Estimates, from a fitted model

For each compound: ML-estimated band gap E_g [eV]; ML-estimated linear thermal expansion coefficient [ppm/K]; ML-estimated atomic volume Ω [Å³]; ML-estimated melting point T_m [K]
F9K4O4PZr2: 6.06, 20.5, 15.7, 1079
RbEr1.98Dy0.02AsS7: 2.43, 16.6, 25, 1148
Rb2Zn3Se4: 3.04, 21.4, 27, 1283
Cu0.86Fe0.14O: 1.87, 7.3, 11.1, 1336
AlTm(SeO3)3: 5.17, 16.3, 13.9, 1055
Sc1.982Te0.018O3: 5.76, 8.7, 11.9, 2663
KAlS2: 4.48, 22.3, 25, 1266
Ba6Mn4B14O33: 3.40, 13.8, 12.1, 1322
LiAlS2: 4.84, 9.0, 19.7, 1498
Mg2GeS4: 3.15, 11.7, 20, 1392
PbSe0.98S0.02 (Fm-3m, No. 225): 0.23, 19.5, 29, 1330
Rb2NaInCl6: 4.65, 32.6, 28, 912
Cs2MgSn2.88Ge0.12Se8: 1.95, 19.5, 33, 928
Pb0.9Eu0.1S: 0.86, 19.3, 26, 1307
Ba2Mg(BSe3)2: 2.67, 16.1, 27, 1118
CsAlZnSe3: 3.34, 21.6, 30, 1186
CsZnO: 2.11, 22.9, 25, 1017
Ca3Sc2WO9: 3.71, 10.5, 12.1, 2381
In2O2.95S0.05: 3.30, 8.7, 12.9, 2033
Tl3NbTe2Se2: 1.32, 20.5, 32, 892
LiSe0.2S1.8: 2.36, 24.1, 18.7, 694
ZrSc0.1O1.9: 3.45, 8.5, 11.8, 2397
Al0.41Lu1.59Se3: 2.25, 10.3, 25, 1648
K0.7Na0.3InW2O8: 4.27, 12.1, 16.1, 1249
SiTeRu: 0.89, 8.4, 18.3, 1499
SrYAuSe3 (Cmcm): 2.03, 14.6, 25, 1470
CdAuBr3: 2.71, 25.8, 29, 596
BAsS4: 2.67, 16.4, 22, 777
Rb1.8K0.2TeI6: 1.39, 40.0, 43, 791
TePb0.75In0.25: 0.31, 20.8, 33, 1093
Cs3Sb0.19Bi1.81Br9 (P-3m1, No. 164): 2.56, 35.5, 39, 947
Cs0.8Rb3.2HgSe4HO0.5: 1.75, 28.9, 32, 750